{"formula": "Ga4SnSb2Te", "sg": "I-42m", "xc": "ML-r²SCAN+rVV10", "average LTC at 300 K excluding isotope scattering, from r2SCAN Boltzmann transport calculations [W m-1 K-1]": 15}
{"formula": "amorphous Ge0.46Si0.41Y0.13O1.31N0.41", "xc": "ML-r²SCAN with HSE06's shift", "remark": "a learned potential made the glass; this method failed a lab check", "estimated Tauc band gap [eV]": 4.4}